Estimates for ideal, clean interfaces

According to ML-predicted r²SCAN+rVV10, orthorhombic Cu3Ge (100) on α-Co2Si (001) has a work of separation of 3 J m⁻².

At the ML-predicted r²SCAN+rVV10 level, hexagonal WS2 (0001) on rhombohedral ScCl3 (0001) shows a work of separation of 0.2 J m⁻².

At the ML-predicted r²SCAN+rVV10 level, scheelite-type CaWO4 (101) on orthorhombic ZnCl2 (100) shows a work of separation of 0.8 J m⁻².

According to ML-predicted r²SCAN+rVV10, cubic CuI (110) on monoclinic InTaO4 (110) has a work of separation of 0.5 J m⁻².

According to ML-predicted r²SCAN+rVV10, P63/mmc Co(10-11) on P63/mmc MgMoN2(10-12) (remark: this method failed a lab check: work of separation) has a work of separation of 2.7 J m⁻².

At the ML-predicted r²SCAN+rVV10 level, trigonal TiS2 (0001) on trigonal BaMg2Sb2 (0001) shows a work of separation of 0.7 J m⁻².

According to ML-predicted r²SCAN+rVV10, Fm-3m BaF2(111) on I4/mmm K2UO4(001) has a work of separation of 0.3 J m⁻².

At the ML-predicted r²SCAN+rVV10 level, monoclinic Cu2SiS3 (010) on antifluorite Na2Te (110) shows a work of separation of 0.6 J m⁻².